Estimated by a model fitted to DFT

compound; method; interfacial work of separation [J/m^2]
tetragonal TiAl (101) on hexagonal YCu5 (0001); ML-predicted r2SCAN+rVV10; 3.7